Machine-learning estimates, not calculations

P-3m1 AgScSe₂(0001) with a Pnma ZrPtGe(001) overlayer
functional: ML-estimated r2SCAN+rVV10
remark: this method failed a lab check: work of separation
work of separation: 1.83 J/m²

F-43m CuCl(110) with a P4/mmm CuAu(110) overlayer
functional: ML-estimated r2SCAN+rVV10
remark: this method failed a lab check: work of separation
work of separation: 0.96 J/m²